Estimates, from a fitted model

Columns: ML-estimated refraction index; ML-estimated band gap [eV]; ML-estimated average volume per atom [Å³ per atom]; ML-estimated formation enthalpy [eV/atom]
Cs2F6Sn = 1.44, 7.8, 19.76, -2.98
Pb0.3Ca0.7F2 = 1.55, 6.9, 14.37, -3.62
LiMg2Cl5 = 1.64, 7.9, 21.2, -2.18
K2V2H2O7 = 1.79, 2.9, 13.93, -2.08
Fe0.975Mn0.018Mg0.0047Zn0.0003Ca0.002CO3 = 1.83, 3.4, 9.85, -1.57
Cd0.04Zn0.96O = 2.00, 3.1, 12.19, -1.78